Rough figures, taken from calculations and perturbed at random

[approximate HSE06] SiGe, ordered as zinc blende (the real alloy is random), Cr_i^+1, unpaired electrons: 5: migration barrier (in all three dimensions) = 0.31 eV
[approximate HSE06] α-Al2O3, Zr in interstitial configuration carrying total charge +2: migration barrier (along [0 0 1]) = 2.61 eV
[approximate r2SCAN] wurtzite ZnO, La atom at an interstitial site in the +3 charge state (remark: In r2SCAN a form with the displaced host atom further from the guest, or the host further rearranged, lies up to 0.5 eV below the lowest compact form): diffusion barrier (in all three dimensions) = 0.97 eV
[approximate HSE06] silicon, mobile interstitial O [0] (remark: At the highest saddle the closed shell isn't the lowest electronic state): energy barrier for diffusion (excluding formation) (in all three dimensions) = 3.22 eV
[approximate r2SCAN] AlAs in F-43m, migration of interstitial N, zinc-blende, charge -1: migration barrier (in all three dimensions) = 1.42 eV
[approximate r2SCAN] bulk 2H-WS2, Zn on interstitial sites, q = 0: long-range migration barrier (within the (0 0 1) plane) = 0.87 eV
[approximate r2SCAN] GeO2 in P42/mnm, Br interstitial, q = +1, rutile: migration barrier (along [0 0 1]) = 0.29 eV
[approximate r2SCAN] MoS2, vacancy-assisted O on S sites (with V_S) carrying total charge 0, bulk 2H (remark: At the highest saddle the closed shell isn't the lowest electronic state; If the spin changes on the way, to 2 unpaired electrons, the barrier in r2SCAN could be as low as 2.74 eV; If the spin changes on the way, to 2 unpaired electrons, the barrier in HSE06 could be as low as 2.54 eV): rate-limiting migration barrier (within the (0 0 1) plane) = 3.04 eV
[approximate r2SCAN meta-GGA] AlN, vanadium diffusing interstitially, q=+2, unpaired electrons: 3 (remark: r2SCAN's barrier changed by +0.47 eV from the smaller supercell to the larger, so it may not be converged in the cell's size): 2D migration barrier in the (0 0 1) plane = 3.25 eV
[approximate HSE06] InGaZnO4 in P2/m, interstitially diffusing N [+3], ordered crystalline: hopping barrier for long-range diffusion (along [0 1 0]) = 1.17 eV